TiRe (110) (Pm3̄m) on a BaAgP (101̄0) (P6₃/mmc) substrate was studied in ML-r2SCAN+rVV10 (remark: this method failed a lab check), where its work of separation equals 2.2 J/m². Rh (110) (Fm3̄m) on a KPrS₂ (101̄4) (R3̄m) substrate was studied in ML-r2SCAN+rVV10 (remark: this method failed a lab check), where its work of separation equals 1.9 J/m². NbB (010) (Cmcm) on a LiAlGe (110) (F4̄3m) substrate was studied in ML-r2SCAN+rVV10 (remark: this method failed a lab check), where its work of separation equals 3.0 J/m². CaF₂ (110) (Fm3̄m) on a BaNb₄O₆ (100) (P4/mmm) substrate, fit 3 was studied in ML-r2SCAN+rVV10 (remark: this method failed a lab check), where its work of separation equals 1.2 J/m². Within ML-r2SCAN+rVV10, Nb₂GaC (101̄0) (P6₃/mmc) on a ZnSb₂O₆ (100) (P4₂/mnm) substrate (remark: this method failed a lab check) is found to have a work of separation of 2.2 J/m². Within ML-r2SCAN+rVV10, Fm-3m CeO2(110) on P42/mnm SnO2(110), fit 2 (remark: this method failed a lab check) is found to have a work of separation of 1.3 J/m². Within ML-r2SCAN+rVV10, F-43m InAs(111)A on Fm-3m Mg2Ge(111) (remark: this method failed a lab check) is found to have a work of separation of 1.0 J/m². Within ML-r2SCAN+rVV10, ThP (100) (Fm3̄m) on a SiC (110) (F4̄3m) substrate (remark: this method failed a lab check) is found to have a work of separation of 2.2 J/m². Within ML-r2SCAN+rVV10, In (101) (I4/mmm) on a Ca₂PI (0001) (R3̄m) substrate (remark: this method failed a lab check) is found to have a work of separation of 0.2 J/m². Within ML-r2SCAN+rVV10, GeO₂ (100) (P4₂/mnm) on a CuAlTe₂ (110) (I4̄2d) substrate (remark: this method failed a lab check) is found to have a work of separation of 0.7 J/m². BaO (100) (Fm3̄m) on a CuGaO₂ (011̄2) (R3̄m) substrate was studied in ML-r2SCAN+rVV10 (remark: this method failed a lab check), where its work of separation equals 0.9 J/m². Zr₅Te₄ (100) (I4/m) on an InGaAs₂ (112) (P4̄m2) [zincblende (110)] substrate, fit 3 was studied in ML-r2SCAN+rVV10 (remark: this method failed a lab check), where its work of separation equals 0.5 J/m². Within ML-r2SCAN+rVV10, Pm-3m LuPd(111) on I4/mmm Gd2BiO2(001), fit 4 (remark: this method failed a lab check) is found to have a work of separation of 2.5 J/m². Fm-3m Cu(111) on Fm-3m Rh(111) was studied in ML-r2SCAN+rVV10 (remark: this method failed a lab check), where its work of separation equals 4.2 J/m². TiAl (110) (P4/mmm) on a CaPdF₆ (011̄2) (R3̄) substrate was studied in ML-r2SCAN+rVV10 (remark: this method failed a lab check), where its work of separation equals 6.0 J/m². Within ML-r2SCAN+rVV10, FeAs₂ (101) (Pnnm) on an InPS₄ (100) (I4̄) substrate (remark: this method failed a lab check) is found to have a work of separation of 0.9 J/m². Within ML-r2SCAN+rVV10, Pnma Pt2Ge3(100) on P63/m SmBr3(11-20) (remark: this method failed a lab check) is found to have a work of separation of 0.3 J/m². FeSe₂ (101) (Pnnm) on a CaSe (100) (Fm3̄m) substrate was studied in ML-r2SCAN+rVV10 (remark: this method failed a lab check), where its work of separation equals 0.5 J/m². Zr₃O (0001) (R3̄c) on a SrGd₂O₄ (001) (Pnma) substrate was studied in ML-r2SCAN+rVV10 (remark: this method failed a lab check), where its work of separation equals 2.0 J/m². Within ML-r2SCAN+rVV10, TaS₂ (0001) (P6₃/mmc) on a CuGaS₂ (101) (I4̄2d) substrate (remark: this method failed a lab check) is found to have a work of separation of 0.5 J/m². Within ML-r2SCAN+rVV10, Ba₂Bi₂O₅ (100) (P2₁/c) on a LaAlO₃ (110) (Pm3̄m) substrate (remark: this method failed a lab check) is found to have a work of separation of 1.1 J/m². Within ML-r2SCAN+rVV10, ZrTe₂ (0001) (P3̄m1) on a Li (110) (Im3̄m) substrate (remark: this method failed a lab check) is found to have a work of separation of 1.2 J/m². Within ML-r2SCAN+rVV10, BaZrO₃ (110) (Pm3̄m) on a CsN₃ (112) (I4/mcm) substrate (remark: this method failed a lab check) is found to have a work of separation of 0.8 J/m². Pm-3m TlBr(110) on Cmcm Al2TiO5(010) was studied in ML-r2SCAN+rVV10 (remark: this method failed a lab check), where its work of separation equals 0.5 J/m². YGa₂ (0001) (P6/mmm) on a CdZnTe₂ (112) (P4̄m2) [zincblende (110)] substrate was studied in ML-r2SCAN+rVV10 (remark: this method failed a lab check), where its work of separation equals 1.8 J/m². Within ML-r2SCAN+rVV10, AlTi₄N₃ (0001) (P6₃/mmc) on a GeSe (100) (Pnma) substrate (remark: this method failed a lab check) is found to have a work of separation of 3.0 J/m². Within ML-r2SCAN+rVV10, RbMnF₃ (100) (Pm3̄m) on a ZnTe (100) (F4̄3m) substrate (remark: this method failed a lab check) is found to have a work of separation of 0.6 J/m². Pnma YF3(010) on C2/c ZrMo2O8(001) was studied in ML-r2SCAN+rVV10 (remark: this method failed a lab check), where its work of separation equals 0.8 J/m². Pm-3m LaZn(110) on C2/c NdNbO4(010) was studied in ML-r2SCAN+rVV10 (remark: this method failed a lab check), where its work of separation equals 1.1 J/m². Fd-3m C(100) on I4/m Ti5Se4(100) was studied in ML-r2SCAN+rVV10 (remark: this method failed a lab check), where its work of separation equals 2.2 J/m². Within ML-r2SCAN+rVV10, BaGeF₆ (112̄0) (R3̄m) on a GaPaO₂ (011̄2) (R3̄m) substrate (remark: this method failed a lab check) is found to have a work of separation of 0.7 J/m². BaTiO₃ (100) (P4mm) on a Ti₃InN (100) (Pm3̄m) substrate was studied in ML-r2SCAN+rVV10 (remark: this method failed a lab check), where its work of separation equals 3.8 J/m².